Q: What does ML-r2SCAN meta-GGA give for the (01-11) surface of Th4MgZr4Ga2Ir6 (P3m1)?
A: The vacuum work function is 3.3 eV.

Q: What does an ML model of a dielectric-dependent hybrid + spin-orbit coupling give for the junction between β-(Al<sub>0.25</sub>Ga<sub>0.75</sub>)<sub>2</sub>O<sub>3</sub> and β-Al<sub>0.25</sub>In<sub>0.25</sub>Ga<sub>1.5</sub>O<sub>3</sub> on β-Al<sub>1.25</sub>Ga<sub>0.75</sub>O<sub>3</sub>(001) (remark: this method failed a lab check)?
A: The valence-band edge of β-Al<sub>0.5</sub>Ga<sub>1.5</sub>O<sub>3</sub> above that of β-Al<sub>0.25</sub>In<sub>0.25</sub>Ga<sub>1.5</sub>O<sub>3</sub> is -0.1 eV.

Task: estimate the ML-r2SCAN meta-GGA result for ZrB<sub>12</sub> on AlAs(001).
Answer: interfacial energy γ 1.6 J/m^2

Q: What does ML-HSE06 hybrid DFT give for K<sub>2</sub>OsO<sub>2</sub>F<sub>4</sub> (I4/mmm, no. 139)?
A: The estimated E<sub>g</sub> is 3.2 eV.

Q: What does ML-RPBE give for the (001) surface of Ta4Mo3Ni (Pmmm)?
A: The E<sub>ads</sub>(C) from RPBE is 0.7 eV.

Q: What does an ML model of the study of a defect (r2SCAN+rVV10, against HSE06's band edges) give for the point defect H<sub>i</sub> in Hg<sub>2</sub>CdTe<sub>2</sub>Se (Cmc2<sub>1</sub>, no. 36) (remark: further charges may be stable)?
A: The defect formation energy (DFE) with E<sub>F</sub> at the center of the band gap, under defect-favoring growth conditions is 1.1 eV.

Task: estimate the ML-r2SCAN+rVV10 with HSE06 band edges result for the interface between Pd(001) and Li<sub>3</sub>PO<sub>4</sub>(110).
Answer: Schottky barrier height for electrons 5.0 eV

Task: estimate the ML-r2SCAN meta-GGA result for LiMgNb3O6 (P6322).
Answer: m<sub>h</sub>* 0.9 m_e